A fitted model's guesses (not first-principles results).

formula  symmetry  functional  remark  result
TaW3C4  P63/mmc  ML-r2SCAN meta-GGA  -  plasma frequency 3.73 eV
Th3N4(0001) (R-3m) covered by Au(100) (Fm-3m)  -  ML-r²SCAN+rVV10 with HSE06 band edges  this method failed a lab check  electron barrier 1.36 eV
hexagonal RbLi2Bi  No. 194  ML-r²SCAN+rVV10  -  shear modulus 11.3 GPa
cubic Sr2Ce2Cs7  No. 227  ML-r2SCAN meta-GGA  -  bulk modulus 8.6 GPa